# Approximate values from a learned model for materials that may not exist (not first-principles results)

## TiMn2W2 (space group Cmcm)
ML-r²SCAN results
Young's modulus (Y): 217 GPa

## Y9Co3Si4Ir2Rh2Au3 (space group I-4m2)
ML-r²SCAN results
imaginary part of the interband dielectric function at 1.25 eV: 28.3

## CaLa2InSn10Pt9 (space group I4/m)
ML-r²SCAN results
lowest principal unscreened plasma frequency: 2.20 eV

## Sc2MgGeAs4 (space group P3m1)
ML-r²SCAN+rVV10 results
Fermi-level density of states: 0.145 per eV per atom

## interface of InAsP (P content 37.5%) with InAs grown on InP(110)
ML-HSE06 with spin–orbit coupling results
estimated band gap Eg of InAs0.625P0.375: 0.73 eV

## Cs3Mn2NbSb3Pd3Au3 (space group C2/m)
ML-r²SCAN shifted to the HSE06 gap results
birefringence at 589 nm: 0.72

## Sr2InTaO6 (space group C2/m)
ML-r²SCAN results
average speed of sound: 3.59 km s⁻¹

## Ra2BeN2 (space group Cmc21)
ML-r²SCAN+rVV10 shifted to the HSE06 gap results
absorption threshold for vertical transitions at α = 10 μm⁻¹: 2.63 eV